Formula; Symmetry; System; Method; Result
Ga₂GeS; I4̄2d, no. 122; at 300 K; ML-DFT (r2SCAN); isotopically pure lattice thermal conductivity 10 W/(m K)
ordered Na₂Ga₀.₅Al₀.₅Bi₂; Pnma, no. 62; temperature: 300; ML-DFT (r2SCAN); directionally averaged lattice thermal conductivity κl at 300 K for a monoisotopic composition (Peierls–Boltzmann equation, r2SCAN) 0.6 W/(m K)
Ca₂Ga₂Te₂S₃; P2₁, no. 4; at 300 K; ML-r²SCAN+rVV10; isotopically pure lattice thermal conductivity 1.0 W/(m K)
SbNbO4; C2/c; at 300 K; ML-DFT (r2SCAN); isotopically pure lattice thermal conductivity 2.4 W/(m K)
Li₃Fe₂P₃O₁₂; C2/m, no. 12; temperature: 300; ML-DFT (r2SCAN); directionally averaged lattice thermal conductivity κl at 300 K for a monoisotopic composition (Peierls–Boltzmann equation, r2SCAN) 3.0 W/(m K)
KDyTe₄; P4/nbm, no. 125; -; ML-DFT (r2SCAN); directionally averaged lattice thermal conductivity κl at 300 K for a monoisotopic composition (Peierls–Boltzmann equation, r2SCAN) 1.3 W/(m K)
Sr₄SbMoO₈; C2/m, no. 12; at 300 K; ML-r²SCAN+U; isotopically pure lattice thermal conductivity 2.6 W/(m K)
Mg3SnI2; Fddd; -; ML-r²SCAN+rVV10; directionally averaged lattice thermal conductivity κl at 300 K for a monoisotopic composition (Peierls–Boltzmann equation, r2SCAN) 0.8 W/(m K)
C₉H₁₈N₂O₃S; P1̄, no. 2; -; ML-DFT (r2SCAN); directionally averaged lattice thermal conductivity κl at 300 K for a monoisotopic composition (Peierls–Boltzmann equation, r2SCAN) 1.4 W/(m K)
SrGa₂SeS₃; Fddd, no. 70; at 300 K; ML-DFT (r2SCAN); isotopically pure lattice thermal conductivity 2.4 W/(m K)
Zn₆SiTe₃S₅; Pmm2, no. 25; -; ML-DFT (r2SCAN); directionally averaged lattice thermal conductivity κl at 300 K for a monoisotopic composition (Peierls–Boltzmann equation, r2SCAN) 8 W/(m K)
In₂VMoO₆; R3, no. 146; at 300 K; ML-r²SCAN+U; isotopically pure lattice thermal conductivity 8 W/(m K)
LiCuAlF6; P21/c; at 300 K; ML-DFT (r2SCAN); isotopically pure lattice thermal conductivity 2.8 W/(m K)
Sr₃NbAs₃O; Cc, no. 9; at 300 K; ML-r²SCAN+rVV10; isotopically pure lattice thermal conductivity 2.5 W/(m K)
SrCaSn; Pnma, no. 62; -; ML-DFT (r2SCAN); directionally averaged lattice thermal conductivity κl at 300 K for a monoisotopic composition (Peierls–Boltzmann equation, r2SCAN) 2.0 W/(m K)
Ca5(AsO4)3F; C2; at 300 K; ML-DFT (r2SCAN); isotopically pure lattice thermal conductivity 1.3 W/(m K)
BaPdCl₄; Pbcn, no. 60; at 300 K; ML-DFT (r2SCAN); isotopically pure lattice thermal conductivity 0.7 W/(m K)
Rb₂NiVS₄; Fddd, no. 70; at 300 K; ML-r²SCAN+rVV10; isotopically pure lattice thermal conductivity 1.1 W/(m K)
YFe₃RhAs₁₂; R3̄, no. 148; temperature: 300; ML-DFT (r2SCAN); directionally averaged lattice thermal conductivity κl at 300 K for a monoisotopic composition (Peierls–Boltzmann equation, r2SCAN) 1.7 W/(m K)
Cs₂TiSe₃; Cmcm, no. 63; temperature: 300; ML-r²SCAN+D4; directionally averaged lattice thermal conductivity κl at 300 K for a monoisotopic composition (Peierls–Boltzmann equation, r2SCAN) 0.6 W/(m K)
ordered Ba₂.₅Sr₀.₅SO₆; P3, no. 143; temperature: 300; ML-r²SCAN+rVV10; directionally averaged lattice thermal conductivity κl at 300 K for a monoisotopic composition (Peierls–Boltzmann equation, r2SCAN) 0.9 W/(m K)
LaYMgSeS₆; Cm, no. 8; at 300 K; ML-r²SCAN+U; isotopically pure lattice thermal conductivity 2.0 W/(m K)
Ag₃Au₃Mo₂S₈; R3m, no. 160; temperature: 300; ML-r²SCAN+rVV10; directionally averaged lattice thermal conductivity κl at 300 K for a monoisotopic composition (Peierls–Boltzmann equation, r2SCAN) 0.6 W/(m K)
Ce9Mn4Si17N33; P21/c; at 300 K; ML-DFT (r2SCAN); isotopically pure lattice thermal conductivity 4 W/(m K)